# Neural-network predictions for materials that may not exist (not simulated directly)

YbZnAl in P6₃mc by ML-r2SCAN -> cohesive energy per atom with spin-orbit coupling (SOC) 2.85 eV atom⁻¹
SrRhTeSn in R3m by ML-r2SCAN -> cohesive energy per atom with spin-orbit coupling (SOC) 3.89 eV atom⁻¹